A machine-learned model estimated all of the following values to approximate the stated functional; they are not calculations or measurements. Some random noise has been added.

We consider Al on Ge's site next to La on Ge's site in zinc-blende SiGe (F-43m, an ordered alloy), for which the estimated HSE E_bind for neutral defects (energy released on pairing) is 1.02 eV.
Within estimated HSE, the neutral complex binding energy for the nearest-neighbour pair of one Nb atom in place of a host Te atom and an adsorbed Cr atom in 1L MoTe2 comes to about 1.2 eV.
Density functional theory with estimated r²SCAN puts the relaxed film-substrate work of separation for Pt (001)/Pd2Si (11-21) with Mn at a coverage of 1/2 ML between film and substrate (remark: not checked against measurements) at 2.56 J/m^2.
Estimated HSE predicts the overall binding energy for the BP3V complex in diamond cubic Si (Fd-3m) (remark: all defects neutral) to be about 5.86 eV.
Using estimated HSE, we find that the pairing energy (neutral pair from neutral constituents, positive = bound) for the H-Sb pair (H(Ge)–Sb(Ge)) in germanium (Ge) is 1.4 eV.
For a system consisting of the Bi (0001)-on-VC (001) interface carrying a sheet density of 1.1e15 Mn atoms per cm² (remark: this method has passed no lab check, and failed one on pairs that react), the estimated r2SCAN+rVV10 relaxed separation work (lower of the values for leaving the impurity on the film or on the substrate) is about 2.42 J/m^2.
The estimated r²SCAN value of the film-substrate work of separation (including relaxation, with the impurity remaining on the surface where it is more stable) for the In (101)/WSi2 (001) boundary decorated with a sheet density of 3.6e14 Cl atoms per cm² (remark: not checked against measurements) is 0.75 J/m^2.
